Values estimated by a neural network for real and hypothetical materials (not calculations)

compound  symmetry  functional  predicted VBM–CBM gap [eV]
Y₂VRu₃  P6₃/mmc  ML-r²SCAN  0.0